Machine-learning estimates, not calculations

crystal & system & theory & migration barrier [eV] \\
\hline
Y3Al5O12 & S on the O site paired with a O vacancy with charge +2, garnet & ML-r2SCAN & 1.78 \\